README: all listed values are machine-learned estimates of what the stated method would give and should not be cited as calculations or measurements. Some random noise has been added.

Density functional theory with ML-estimated HSE06 puts the binding energy (energy released when two neutral defects form a neutral pair) for a single W adatom paired with a single B adatom at nearest-neighbour distance in monolayer WSe2 at 0.3 eV.
In ML-estimated HSE06, the neutral-pair binding energy (positive when the pair is more stable than its separate neutral parts) associated with the Mo adatom and a single P atom replacing Mo on neighbouring sites in monolayer MoTe2 is about 3.4 eV.
Within ML-estimated HSE06, the pair dissociation energy (energy needed to split the neutral pair into isolated neutral defects) for the nearest-neighbour pair of the Cu interstitial and a single Se atom replacing O in ZnO comes to -0.1 eV.
Going by ML-estimated HSE06, the binding energy for one As atom in place of a host Se atom and the Ni interstitial on neighbouring sites in WSe2 (P63/mmc) (remark: all defects neutral) should be 2.0 eV.
The table lists the ML-estimated HSE06 neutral complex binding energy for interstitial Ti and an extra Pt atom between lattice sites on neighbouring sites in 3C-SiC as 2.6 eV.
The ML-estimated HSE06 pairwise binding energy for Y occupying one La site adjacent to Se occupying one O site in rhombohedral LaAlO3 (remark: all defects neutral) is 1.11 eV.
Based on ML-estimated HSE06, the pair binding energy (energy of the isolated neutral defects minus that of the neutral pair) for one Ni atom in place of a host Te atom paired with the C_Te substitutional defect at nearest-neighbour distance in monolayer MoTe2 is estimated at about 1.3 eV.
Entry for Te at a site normally held by P and a single Mo interstitial in adjacent positions in the zinc-blende GaP lattice (remark: all defects neutral): ML-estimated HSE06 binding energy = 0.4 eV.
For a system consisting of the vanadium interstitial in the first coordination shell of one Co atom in an interstitial position in wurtzite AlN, the ML-estimated HSE06 binding energy (separated minus paired, all defects neutral) is 1.7 eV.
The short answer is that the ML-estimated HSE06 pair binding energy (neutral charge states, negative if unbound) for a single Mn interstitial in the first coordination shell of an interstitial Ru atom in rutile GeO2 is 0.68 eV.
If ML-estimated HSE06 is used for a complex of substitutional Bi on the Te site and the Hf_i defect at nearest-neighbour separation in zinc-blende CdTe, the resulting binding energy (energy released when two neutral defects form a neutral pair) is 2.8 eV.
Next is substitutional N on the O site immediately neighbouring In at a site normally held by Zr in zircon, ZrSiO4, where ML-estimated HSE06 puts the complex binding energy (sum of the two neutral formation energies minus that of the neutral pair) at about 0.50 eV.
With the ML-estimated HSE06 functional, the defect-pair binding energy (all species neutral, positive for attraction) for the nearest-neighbour configuration of a single Te atom replacing S and Sn at a site normally held by Mo in bulk 2H-MoS2 works out to -0.1 eV.
Going by ML-estimated HSE06, the binding energy (drop in energy from two distant neutral defects to one neutral pair) for interstitial H adjacent to As on the Zn sublattice in wurtzite ZnO should be about 2.1 eV.
In the ML-estimated HSE06 description of a single N interstitial next to one Sr atom in place of a host Ga atom in GaP (F-43m), the neutral-pair binding energy (positive when the pair is more stable than its separate neutral parts) is about 1.17 eV.
